Estimated by a model fitted to DFT

cubic ScPd3 (111)/hexagonal perovskite Ba5Nb4O15 (0001) interface / surrogate r2SCAN+rVV10 (remark: this method failed a lab check: work of separation) / W_sep 1.33 J m⁻²
rhombohedral Ni3Se2 (10-11)/orthorhombic Rb2P3 (111) interface / surrogate r2SCAN+rVV10 (remark: this method failed a lab check: work of separation) / W_sep 0.58 J m⁻²
P4/mmm TiAlN2(110) [rock salt (100)] on P6/mmm YGa2(11-20) / surrogate r2SCAN+rVV10 / W_sep 1.31 J m⁻²
cubic Laves phase NdPt2 (110)/tetragonal CuInS2 (110) interface / surrogate r2SCAN+rVV10 (remark: this method failed a lab check: work of separation) / W_sep 2.01 J m⁻²